Output of a DFT surrogate for real and hypothetical materials (not first-principles results):

We ran ML-HSE06 + SOC on the Cd0.625Zn0.375Se/In0.625Al0.3125Ga0.0625As heterojunction, pseudomorphic on GaSb(110) (remark: this method failed a lab check) and found that its barrier height for holes going from Zn0.375Cd0.625Se to In0.625Al0.3125Ga0.0625As is -0.74 eV.
When the GaP0.0625As0.9375/Al0.3125Ga0.6875As0.9375P0.0625 heterojunction, pseudomorphic on InP(001) is calculated with ML-HSE06 + SOC (remark: this method failed a lab check), the barrier height for holes going from GaAs0.9375P0.0625 to Al0.3125Ga0.6875As0.9375P0.0625 is 0.18 eV.
We ran ML-HSE06 + SOC on In0.125Ga0.875As0.5Sb0.5/In0.375Al0.3125Ga0.3125As on AlAs0.375Sb0.625(001) (remark: this method failed a lab check) and found that its barrier height for holes going from In0.125Ga0.875As0.5Sb0.5 to In0.375Al0.3125Ga0.3125As is 0.43 eV.
We ran ML-HSE06 + SOC on the In0.625Ga0.375As0.875Sb0.125/aluminum antimonide heterojunction, pseudomorphic on GaSb(001) (remark: this method failed a lab check) and found that its barrier height for holes going from In0.625Ga0.375As0.875Sb0.125 to AlSb is 0.03 eV.
We ran ML-HSE06 + SOC on the germanium/Ga0.8125In0.1875As heterojunction, pseudomorphic on Si(001) (remark: this method failed a lab check) and found that its barrier height for holes going from Ge to In0.1875Ga0.8125As is 0.51 eV.
When the In0.375Al0.4375Ga0.1875As/AlP0.3125As0.6875 heterojunction, pseudomorphic on Ge(110) is calculated with ML-HSE06 + SOC (remark: this method failed a lab check), the barrier height for holes going from In0.375Al0.4375Ga0.1875As to AlAs0.6875P0.3125 is 0.62 eV.
When the Ga0.1875In0.8125As/Zn0.0625Mg0.9375S0.8125Te0.1875 heterojunction, pseudomorphic on Al0.8125Ga0.1875Sb(001) is calculated with ML-HSE06 + SOC (remark: this method failed a lab check), the barrier height for holes going from In0.8125Ga0.1875As to Zn0.0625Mg0.9375S0.8125Te0.1875 is 1.16 eV.
We ran ML-HSE06 + SOC on the In0.8125Ga0.1875As0.5P0.5/Al0.6875In0.3125As heterojunction, pseudomorphic on GaAs(001) (remark: this method failed a lab check) and found that its barrier height for holes going from In0.8125Ga0.1875As0.5P0.5 to In0.3125Al0.6875As is 0.21 eV.
When the MgTe0.3125Se0.6875/In0.5Ga0.5As0.625Sb0.375 heterojunction, pseudomorphic on InP(001) is calculated with ML-HSE06 + SOC (remark: this method failed a lab check), the barrier height for holes going from MgSe0.6875Te0.3125 to In0.5Ga0.5As0.625Sb0.375 is -1.48 eV.
When the In0.0625Ga0.9375As0.5625Sb0.4375/gallium arsenide heterojunction, pseudomorphic on InP(001) is calculated with ML-HSE06 + SOC (remark: this method failed a lab check), the barrier height for holes going from In0.0625Ga0.9375As0.5625Sb0.4375 to GaAs is 0.19 eV.
We ran ML-HSE06 + SOC on the Ge0.375Si0.625/GaP0.0625As0.9375 heterojunction, pseudomorphic on Si0.75Ge0.25(001) (remark: this method failed a lab check) and found that its barrier height for holes going from Si0.625Ge0.375 to GaAs0.9375P0.0625 is -0.08 eV.
When Si0.46875Ge0.53125/Si0.8125Ge0.1875 on Ge(001) is calculated with ML-HSE06 + SOC (remark: this method failed a lab check), the barrier height for holes going from Si0.46875Ge0.53125 to Si0.8125Ge0.1875 is 0.16 eV.
We ran ML-HSE06 + SOC on the In0.375Al0.625P0.9375Sb0.0625/In0.125Al0.4375Ga0.4375Sb heterojunction, pseudomorphic on In0.3125Ga0.6875As(110) (remark: this method failed a lab check) and found that its barrier height for holes going from In0.375Al0.625P0.9375Sb0.0625 to In0.125Al0.4375Ga0.4375Sb is -1.36 eV.
When the Ga0.9375In0.0625As/In0.25Al0.75As0.6875P0.3125 heterojunction, pseudomorphic on InAs0.0625P0.9375(110) is calculated with ML-HSE06 + SOC (remark: this method failed a lab check), the barrier height for holes going from In0.0625Ga0.9375As to In0.25Al0.75As0.6875P0.3125 is 0.50 eV.
We ran ML-HSE06 + SOC on the Ga0.4375In0.5625As/In0.125Al0.625Ga0.25As0.4375Sb0.5625 heterojunction, pseudomorphic on GaSb(001) (remark: this method failed a lab check) and found that its barrier height for holes going from In0.5625Ga0.4375As to In0.125Al0.625Ga0.25As0.4375Sb0.5625 is -0.02 eV.
When the In0.8125Ga0.1875As0.3125P0.6875/InP0.8125As0.1875 heterojunction, pseudomorphic on InP(001) is calculated with ML-HSE06 + SOC (remark: this method failed a lab check), the barrier height for holes going from In0.8125Ga0.1875As0.3125P0.6875 to InAs0.1875P0.8125 is 0.05 eV.